ML-r²SCAN gives PtMnTi₅Mg₄La₅ [P4/mmm] an intraband plasma frequency of 2.39 eV.

ML-r²SCAN predicts that U5Mg4Zn [P4/mmm] has an intraband plasma frequency of 2.62 eV.

ML-r²SCAN predicts that TeNiCo₄ [Pmma] has an intraband plasma frequency of 3.46 eV.

ML-r²SCAN gives Au₆La₂Ca [P6/mmm] an intraband plasma frequency of 4.52 eV.

ML-r²SCAN gives NbWSi₄ [P2] an intraband plasma frequency of 3.00 eV.

ML-r²SCAN gives Ni₅CoY [P4/mmm] an intraband plasma frequency of 3.66 eV.

ML-r²SCAN gives GaRhYLa [Amm2] an intraband plasma frequency of 3.19 eV.

ML-r²SCAN predicts that La2Sc2Si2C [I4/mmm] has an intraband plasma frequency of 1.08 eV.

ML-r²SCAN gives Al₂Ag₄Mg₃ [P4̄] an intraband plasma frequency of 5.43 eV.

ML-r²SCAN gives Zr4Sn8Te35Ru14 [Amm2] an intraband plasma frequency of 0.78 eV.

ML-r²SCAN gives Sc3InN [P63/mcm] an intraband plasma frequency of 2.54 eV.

ML-r²SCAN gives Zn₂Cu₂CaSr [P3̄m1] an intraband plasma frequency of 5.54 eV.

ML-r²SCAN gives AlRb₄Cs₄ [P2/m] an intraband plasma frequency of 1.93 eV.

ML-r²SCAN predicts that LiCu₂GeMo₉Se₁₆ [I4̄2m] has an intraband plasma frequency of 0.95 eV.

ML-r²SCAN gives Ag₄Ga₃ [I4/mmm] an intraband plasma frequency of 7.44 eV.

ML-r2SCAN+rVV10 gives Al₅Te₁₆Pd₃ [I4₁/a] an intraband plasma frequency of 1.76 eV.

ML-r²SCAN gives Ti7BeAl6Fe3Os3 [Pmm2] an intraband plasma frequency of 1.50 eV.

ML-r²SCAN predicts that Mn2Co4Ga [Pmmn] has an intraband plasma frequency of 3.72 eV.

ML-r²SCAN predicts that Sn₃Cu₂Ba₅ [Cmcm] has an intraband plasma frequency of 1.19 eV.

ML-r²SCAN gives Cu₂In₄TiMg [P3̄m1] an intraband plasma frequency of 3.79 eV.

ML-r²SCAN predicts that Sr₉Ni₂Ge₉Pd₄ [Cccm] has an intraband plasma frequency of 2.57 eV.

ML-r²SCAN gives Ag₄Sc₃Si₄ [Cmm2] an intraband plasma frequency of 2.92 eV.

ML-r²SCAN predicts that IrMoVSi [F4̄3m] has an intraband plasma frequency of 2.40 eV.

ML-r²SCAN predicts that Fe₅Ba₂GeB₂ [P4/mbm] has an intraband plasma frequency of 1.96 eV.